Learned estimates of DFT results (not simulated directly):

ML-HSE06 hybrid DFT predicts that Ba1 H11 La2 Ta4 [Cmcm] has a predicted band-gap energy of 0.00 eV.